Neural-network predictions

When a Na(110)/VC(001) stack is calculated with ML-r2SCAN+rVV10 (remark: this method failed a lab check), the ideal work of separation (W_sep) is 1.09 J m⁻².
When a Sn(100)/N-terminated Ta2N(−12−11) stack is calculated with ML-r2SCAN+rVV10 (remark: this method failed a lab check), the ideal work of separation (W_sep) is 1.91 J m⁻².
When Al(001) on BaO(001) (rock salt structure) is calculated with ML-r2SCAN+rVV10 (remark: this method failed a lab check), the ideal work of separation (W_sep) is 1.03 J m⁻².
We ran ML-r2SCAN+rVV10 on a Cu(001)/B-terminated AlB2(0001) stack (remark: this method failed a lab check) and found that its ideal work of separation (W_sep) is 3.43 J m⁻².
When Pd(001) on LiCl(110) (rock salt structure) is calculated with ML-r2SCAN+rVV10 (remark: this method failed a lab check), the ideal work of separation (W_sep) is 0.78 J m⁻².
We ran ML-r2SCAN+rVV10 on an Au(111)/W-terminated W2B(001) stack (remark: this method failed a lab check) and found that its ideal work of separation (W_sep) is 3.96 J m⁻².
We ran ML-r2SCAN+rVV10 on Pd(111) on NiSi2(110) (fluorite structure) (remark: this method failed a lab check) and found that its ideal work of separation (W_sep) is 4.11 J m⁻².
When an Al(111)/rutile-structured SiO2(110) stack is calculated with ML-r2SCAN+rVV10 (remark: this method failed a lab check), the ideal work of separation (W_sep) is 0.88 J m⁻².
When Fe(110) on Sn-ended Ti2SnC(0001) (211 MAX structure) is calculated with ML-r2SCAN+rVV10 (remark: this method failed a lab check), the ideal work of separation (W_sep) is 3.29 J m⁻².
We ran ML-r2SCAN+rVV10 on a Cr(110)/LiTaO3(10−10) stack (remark: this method failed a lab check) and found that its ideal work of separation (W_sep) is 1.78 J m⁻².
We ran ML-r2SCAN+rVV10 on Ag(111) on Nb2O5(110) (B-type pentoxide structure) (remark: this method failed a lab check) and found that its ideal work of separation (W_sep) is 0.74 J m⁻².
We ran ML-r2SCAN+rVV10 on Ni(111) on PbF2(111) (fluorite structure) (remark: this method failed a lab check) and found that its ideal work of separation (W_sep) is 0.82 J m⁻².
We ran ML-r2SCAN+rVV10 on a Pd(001)/N-terminated Ta2N(11−21) stack (remark: this method failed a lab check) and found that its ideal work of separation (W_sep) is 3.17 J m⁻².
We ran ML-r2SCAN+rVV10 on a Sr(001)/Ta2C(0001) stack (remark: this method failed a lab check) and found that its ideal work of separation (W_sep) is 1.88 J m⁻².
When Ga(010) on CaF2(111) (fluorite structure) is calculated with ML-r2SCAN+rVV10 (remark: this method failed a lab check), the ideal work of separation (W_sep) is 0.26 J m⁻².
We ran ML-r2SCAN+rVV10 on Os(0001) on LiYF4(101) (scheelite structure) (remark: this method failed a lab check) and found that its ideal work of separation (W_sep) is 0.53 J m⁻².
We ran ML-r2SCAN+rVV10 on a K(110)/ReB2(11−20) stack (remark: this method failed a lab check) and found that its ideal work of separation (W_sep) is 1.44 J m⁻².
When a Sr(111)/ZnO(10−10) stack is calculated with ML-r2SCAN+rVV10 (remark: this method failed a lab check), the ideal work of separation (W_sep) is 1.71 J m⁻².
We ran ML-r2SCAN+rVV10 on a Ru(0001)/AlF3(01−12) stack (remark: this method failed a lab check) and found that its ideal work of separation (W_sep) is 0.53 J m⁻².
When a Ni(001)/Mo2C(110) stack is calculated with ML-r2SCAN+rVV10 (remark: this method failed a lab check), the ideal work of separation (W_sep) is 4.41 J m⁻².
We ran ML-r2SCAN+rVV10 on a Cu(111)/BaF2(110) stack (remark: this method failed a lab check) and found that its ideal work of separation (W_sep) is 0.38 J m⁻².
When a Li(110)/CoSi2(110) stack is calculated with ML-r2SCAN+rVV10 (remark: this method failed a lab check), the ideal work of separation (W_sep) is 2.52 J m⁻².
When Pb(111) on TiO2-ended SrTiO3(001) (cubic perovskite structure) is calculated with ML-r2SCAN+rVV10 (remark: this method failed a lab check), the ideal work of separation (W_sep) is 0.56 J m⁻².
We ran ML-r2SCAN+rVV10 on a Ti(0001)/Pt2Si(101) stack (remark: this method failed a lab check) and found that its ideal work of separation (W_sep) is 4.37 J m⁻².